formula  method  remark  valence-band edge of the film above that of the substrate [eV]
Cu2MgSiS4(010) [Pmn2_1]/InGaP2(112) [P-4m2] [zincblende (110)] junction  ML-r²SCAN+rVV10 with HSE06 band edges  -  -0.5
RbH(100) [Fm-3m]/Ba4Ta2O9(10-12) [P6_3/m] junction  ML-r²SCAN+rVV10 with HSE06 band edges  -  1.4
SrF2(111) [Fm-3m]/SrZnO2(001) [Pnma] junction, lattice match 3  ML-r²SCAN+rVV10 with HSE06 band edges  -  -3.4
Sr4P2O(001) [I4/mmm]/HfZrO4(10-2) [P2_1] [ferroelectric hafnia (210)] junction  ML-r²SCAN+rVV10 with HSE06 band edges  -  3.1
Pnma GeSe(001) on I-42m Cu2HgGeS4(001)  ML-r²SCAN+rVV10 with HSE06 band edges  -  0.3
R-3m RbSmSe2(0001) on I4/mmm Ca4P2O(001), fit 2  ML-r²SCAN+rVV10 with HSE06 band edges  4f levels left out  1.5
CrN(100) [Fm-3m]/SrSi6N8(100) [Imm2] junction  ML-r²SCAN+rVV10 with HSE06 band edges  -  1.1
SnNb2O6(100) [C2/c]/HfO2(210) [Pca2_1] junction  ML-r²SCAN+rVV10 with HSE06 band edges  -  1.9
AlF3(01-12) [R-3c]/ZnGa2O4(111) [Fd-3m] junction  ML-r²SCAN+rVV10 with HSE06 band edges  -  -5.6
BiSe2(10-1) [C2/m]/Ge(100) [Fd-3m] junction  ML-r²SCAN+rVV10 with HSE06 band edges  -  -0.6
CdS(110) [F-43m]/SrTe(100) [Fm-3m] junction, lattice match 2  ML-r²SCAN+rVV10 with HSE06 band edges  -  -0.9
WSe2(0001) [P6_3/mmc]/RbAlF4(001) [P4/mbm] junction  ML-r²SCAN+rVV10 with HSE06 band edges  -  2.7
Sr3GeO(010) [Pnma]/InGaP2(100) [P-4m2] [zincblende (110)] junction  ML-r²SCAN+rVV10 with HSE06 band edges  -  0.9
BaGeF6(11-20) [R-3m]/InBr(010) [Cmcm] junction  ML-r²SCAN+rVV10 with HSE06 band edges  -  -6.0
LiF(100) [Fm-3m]/KNO3(11-20) [R3m] junction  ML-r²SCAN+rVV10 with HSE06 band edges  -  -1.7
HfZrO4(101) [P-1] [baddeleyite (-101)]/Li3Sb(110) [Fm-3m] junction  ML-r²SCAN+rVV10 with HSE06 band edges  -  -4.1
MgBr2(0001) [P-3m1]/KF(100) [Fm-3m] junction  ML-r²SCAN+rVV10 with HSE06 band edges  -  -0.1
CuAlTe2(110) [I-42d]/GdVO4(100) [I4_1/amd] junction  ML-r²SCAN+rVV10 with HSE06 band edges  4f levels left out  3.7
HfGeO4(001) [I4_1/a]/BaTiF6(10-10) [R-3m] junction  ML-r²SCAN+rVV10 with HSE06 band edges  -  2.3
Y3GaO6(110) [Cmc2_1]/SiB3(010) [Imma] junction  ML-r²SCAN+rVV10 with HSE06 band edges  -  -2.5
Cs2HgO2(001) [I4/mmm]/ZnSe(111)A [F-43m] junction  ML-r²SCAN+rVV10 with HSE06 band edges  -  -0.3
RuGe(110) [P2_13]/AlNbO4(110) [C2/m] junction  ML-r²SCAN+rVV10 with HSE06 band edges  -  3.6
RbCaF3(110) [Pm-3m]/ZnS(10-10) [P6_3mc] [4H polytype] junction  ML-r²SCAN+rVV10 with HSE06 band edges  -  -4.0
LiF(100) [Fm-3m]/Ga2O3(100) [C2/m] junction  ML-r²SCAN+rVV10 with HSE06 band edges  -  -2.4